ML-DFT-r2SCAN gives GaCa$_2$F$_7$ (space group Pnma, no. 62) a static dielectric constant of 7.
ML-HSEsol predicts that ScCaPF$_2$ (space group P3m1, no. 156) has an estimated band gap of 2.1 eV.
an ML model of the study of adsorption in HSE06+D4 (starting from r2SCAN's structures) gives the (001) surface of Mg2AgIn (space group I4/mmm) an adsorption energy of CO by HSE06+D4 of -0.5 eV.
ML-r2SCAN+rVV10 gives AgCu$_3$Ca$_3$Li$_2$Cl$_{12}$ (space group P2$_1$, no. 4) a shear modulus of 12 GPa.